Machine-learning estimates for real and hypothetical materials (not simulated directly):

Q: What does ML-DFT-r2SCAN give for Cu2GeSiSe4 in Pmn21, no. 31?
A: The IR intensity summed over all modes is 1768 km/mol.

Task: estimate the ML-r2SCAN+rVV10 and HSE06 result for GaAsHBr in Pmn21, no. 31.
Answer: IR intensity summed over all modes 686 km/mol

Q: What does ML-DFT-r2SCAN give for K5HfHS4O in R3c, no. 161?
A: The IR intensity summed over all modes is 3221 km/mol.

Q: What does ML-r2SCAN+rVV10 and r2SCAN give for MgZn8CdTe5S5 in P3m1, no. 156?
A: The IR intensity summed over all modes is 3607 km/mol.

Task: estimate the ML-r2SCAN+U result for LaCoO3 in Pnma, no. 62.
Answer: IR intensity summed over all modes 4862 km/mol

Task: estimate the ML-DFT-r2SCAN result for SrPdO3 in P21/m, no. 11.
Answer: IR intensity summed over all modes 3078 km/mol

Q: What does ML-DFT-r2SCAN give for LiSr3SbO6 in R-3c?
A: The IR intensity summed over all modes is 6612 km/mol.

Task: estimate the ML-r2SCAN+rVV10 and r2SCAN result for MgP2Se4 in R-3m, no. 166.
Answer: IR intensity summed over all modes 5236 km/mol

Q: What does ML-DFT-r2SCAN give for LiTlSeO4 in P63?
A: The IR intensity summed over all modes is 3172 km/mol.

Q: What does ML-DFT-r2SCAN give for Zn3Ag8HgGe4S16 in Pbcn, no. 60?
A: The IR intensity summed over all modes is 5189 km/mol.

Task: estimate the ML-r2SCAN+U and HSE06 result for MnCrHfO7 in P1, no. 1.
Answer: IR intensity summed over all modes 11477 km/mol

Q: What does ML-r2SCAN and HSE06 give for In2SnO5 in Pnma?
A: The IR intensity summed over all modes is 5974 km/mol.

Task: estimate the ML-r2SCAN+rVV10 and r2SCAN result for Ba2LaInO5 in Cmc21, no. 36.
Answer: IR intensity summed over all modes 6560 km/mol

Task: estimate the ML-DFT-r2SCAN result for CaNiGe2O6 in P3m1, no. 156.
Answer: IR intensity summed over all modes 6420 km/mol

Task: estimate the ML-DFT-r2SCAN result for K3V3O6(BO3)2 in P31m, no. 157.
Answer: IR intensity summed over all modes 22335 km/mol

Task: estimate the ML-r2SCAN+U and HSE06 result for NiLa2S4O16 in C2/c.
Answer: IR intensity summed over all modes 17295 km/mol